ML estimates (not first-principles results).

crystal & symmetry & case & theory & ionization potential [eV] \\
\hline
Sr₆SeS₅(111) slab & C2/m, #12 & - & ML-r2SCAN+rVV10 & 4.7 \\
Sr₂CaWO₆(010) slab & P2₁/c, #14 & - & ML-r²SCAN & 5.7 \\
KBe₄As₃(001) slab & P4/mmm, #123 & - & ML-r²SCAN & 1.4 \\
RbS2 & I-42d & (106) surface & ML-r2SCAN+rVV10 & 4.1 \\
Ac2HfO5 & Pnma & (201) surface & ML-r²SCAN & 5.3 \\
Ag2BeSiSe4 & Pc & (010) surface & ML-r2SCAN+rVV10 & 5.9 \\
Cr3SbO6 & P321 & (11-21) surface & ML-r²SCAN & 4.9 \\
NaNbO₃(010) slab & Cc, #9 & - & ML-r2SCAN+rVV10 & 6.5 \\